Calculated results with some random noise added

[approximate HSE06] α-quartz SiO2, nearest-neighbor pair of a vacancy on the Si site and Ge on the Si site (remark: Ge_Si–v_Si can rearrange into a lower defect): charge-neutral pair binding energy = 1.01 eV
[approximate HSE06] monoclinic HfO2 (P21/c), substitutional Ba on the Hf sublattice next to a H_i interstitial (remark: the host may rearrange around Ba_Hf–H_i(+1); the host may rearrange around Ba_Hf(0)): binding energy (positive if they attract) (Ba_Hf(0) + H_i(+1) → Ba_Hf–H_i(+1)) = 0.4 eV
[approximate HSE06] beta-Si3N4, Hf on Si's site next to a vacancy of Si (remark: the host may rearrange around Hf_Si–v_Si(-1); the host may rearrange around Hf_Si–v_Si(-2); Hf_Si–v_Si can rearrange into a lower defect): location of ε(-1/-2) above the valence band edge = 1.57 eV
[approximate HSE06] Hf0.5Zr0.5O2 in hafnia's polar orthorhombic form, with Hf and Zr in alternate (001) planes, yttrium substituting for hafnium beside lanthanum in place of one hafnium atom: charge transition level (0/-2) below the conduction band minimum = 4.3 eV
[approximate HSE06] 4H-SiC, N on C's site next to interstitial O: E_B (neutral) = 1.05 eV
[approximate HSE06] zinc-blende GaAs, C occupying one As site adjacent to Cu occupying one Ga site (remark: C_As–Cu_Ga(0) may not be converged): binding energy of the pair in charge state 0 = -0.2 eV
[approximate r2SCAN] BN (F-43m), Ti migration by the interstitial mechanism, zinc-blende, charge +2: rate-limiting migration barrier (in all three dimensions) = 0.5 eV
[approximate HSE06] α-Al2O3, extra H atom between lattice sites with an extra H atom between lattice sites as its nearest neighbour (remark: a lower state of H_i–H_i(+3) may be missing): distance of the +3/+2 level below the conduction band = 7.85 eV
[approximate HSE06] monoclinic ZrO2, C on O's site next to Ga on Zr's site: neutral binding energy = 4 eV
[approximate HSE06] wurtzite ZnO (P63mc), nearest-neighbour configuration of substitutional Cl on the O site and the F_O substitutional defect: binding energy (positive if they attract) (between neutral defects) = -0.55 eV
[approximate HSE06] monoclinic Ga2O3, complex of In at a Ga site and Zn at a Ga site: binding energy of the 0 complex = -0.38 eV
[approximate HSE06] GaN, interstitial La atom in the +3 charge state, wurtzite (remark: In r2SCAN a form with the displaced host atom further from the guest, or the host further rearranged, lies up to 0.8 eV below the lowest compact form): long-range migration barrier (within the (0 0 1) plane) = 0.91 eV
[approximate r2SCAN] silicon, H interstitial in the -1 charge state: kinetic barrier to long-range diffusion (in all three dimensions) = 0.35 eV